crystal	symmetry	case	method	remark	result
OsIrSiP7	P21	interstitial Os	ML-DD-RSH-CAM	further charges may be stable	trap level E_t − E_v (+/0) 0.85 eV
Sr2InNbO6	P21/c	Nb on In's site	ML-DFT-HSE06	further charges may be stable	trap level E_t − E_v (0/-) 4.50 eV
non-crystalline Si13.7Ti11.5Y10.8O58.9N5.1	-	-	ML-r2SCAN+rVV10	a learned potential made the glass	tensile modulus 104 GPa
Nb3SI7 (2L)	-	-	ML-r2SCAN+rVV10	this method failed a lab check	energy per unit area required to separate the layers 0.256 J/m2
amorphous Mn2Y2O7 on Si	-	-	ML-r2SCAN with hybrid band edges	a learned potential made the glass; this method failed a lab check	conduction-band offset (insulator minus the semiconductor) 0.55 eV
Ag3Se2	I4/mmm	(107) surface	ML-DFT-r2SCAN	-	WF 5.22 eV
F-43m BeSe(110) on I-42m Cu2CdSnS4(001)	-	-	ML-r2SCAN+rVV10 with HSE06 band edges	-	valence-band offset (film minus the substrate) -1.44 eV
KSbO3/SrHf0.5Ti0.5O3, coherently strained to (001)-oriented SrTiO3	-	-	an ML model of a dielectric-dependent hybrid + SOC	this method failed a lab check	conduction-band offset (second layer minus the first layer) 3.74 eV